1. non-crystalline Se62Sb25S8Ge5: ML-r2SCAN+rVV10 (remark: a learned potential made the glass) elastic modulus 18.0 GPa
2. amorphous W81B10Ni9: ML-DFT-r2SCAN (remark: a learned potential made the glass; the modulus is about 15% above a fully relaxed glass's) elastic modulus 231 GPa
3. amorphous Mg59Zn19Sc14Si8 oxide: ML-r2SCAN+rVV10 (remark: a learned potential made the glass) elastic modulus 116 GPa
4. a-Fe55B23Al22: ML-DFT-r2SCAN (remark: a learned potential made the glass; the modulus is about 15% above a fully relaxed glass's) elastic modulus 171 GPa
5. non-crystalline Ti38Te32Sb30: ML-r2SCAN+rVV10 (remark: a learned potential made the glass) elastic modulus 46.6 GPa
6. non-crystalline Sb58Ge35Te7: ML-r2SCAN+rVV10 (remark: a learned potential made the glass) elastic modulus 39.6 GPa
7. non-crystalline B0.42Ba0.33Al0.25O1.13N0.14: ML-r2SCAN+rVV10 (remark: a learned potential made the glass) elastic modulus 49.6 GPa
8. amorphous Zn52Ca40Fe8 oxide: ML-r2SCAN+rVV10 (remark: a learned potential made the glass) elastic modulus 80 GPa